## ScNi/Si(111), with W segregation
ML-r2SCAN with HSE06 band edges results
remark: this method failed a lab check
barrier height ΦBn: 0.25 eV

## TaB/Si(100)
ML-r2SCAN with HSE06 band edges results
remark: this method failed a lab check
barrier height ΦBn: 0.48 eV

## VNi2 on H-terminated diamond(110)
ML-r2SCAN with HSE06 band edges results
remark: this method failed a lab check
barrier height ΦBn: 4.84 eV

## Mo3Ga/β-Ga2O3(100)
ML-r2SCAN with HSE06 band edges results
remark: this method failed a lab check
barrier height ΦBn: 0.44 eV

## Zr2Ni/Ga2AsP(001)
ML-r2SCAN with HSE06 band edges results
remark: this method failed a lab check
barrier height ΦBn: 0.93 eV

## NbB/BeTe(110)
ML-r2SCAN with HSE06 band edges results
remark: this method failed a lab check
barrier height ΦBn: 1.62 eV

## La3In/Ge(100)
ML-r2SCAN with HSE06 band edges results
remark: this method failed a lab check
barrier height ΦBn: 0.24 eV

## Ru2B3/AlGaN2(0001)
ML-r2SCAN with HSE06 band edges results
remark: this method failed a lab check
barrier height ΦBn: 2.12 eV